Neural-network predictions (not calculations).

We ran ML-r²SCAN+rVV10 on monoclinic Ga2Tm4O9 (P21/c, #14) and found that its shear modulus is 67 GPa.
When BiGa3F12 (R-3c) is calculated with ML-r2SCAN meta-GGA, the shear modulus is 32.8 GPa.
We ran ML-r²SCAN+rVV10 on YNbPd2Se5 (P1) and found that its shear modulus is 21.7 GPa.
We ran ML-r2SCAN meta-GGA on monoclinic ZnY6Se5 (C2/m, #12) and found that its shear modulus is 45.0 GPa.
We ran ML-r2SCAN meta-GGA on orthorhombic Cu4Ni2Sr (Immm, #71) and found that its shear modulus is 44.4 GPa.
When In3TlO6 (Cm) is calculated with ML-r2SCAN meta-GGA, the shear modulus is 45.0 GPa.
We ran ML-r2SCAN meta-GGA on Sr6Zr6ScTaZnPd (Pmm2) and found that its shear modulus is 18.6 GPa.
We ran ML-r2SCAN meta-GGA on tetragonal Au5Mg4Sc (P4/mmm, #123) and found that its shear modulus is 34.7 GPa.
When trigonal Rh4Zn4Nb3La2 (P3m1, #156) is calculated with ML-r2SCAN meta-GGA, the shear modulus is 36.0 GPa.
When monoclinic Bi2Ni4Ra (P21/c, #14) is calculated with ML-r2SCAN meta-GGA, the shear modulus is 21.0 GPa.
When La2Zr3Nb2Zn4 (Im-3m) is calculated with ML-r2SCAN meta-GGA, the shear modulus is 34.2 GPa.
We ran ML-r2SCAN meta-GGA on orthorhombic SrO3 (Aea2, #41) and found that its shear modulus is 22.6 GPa.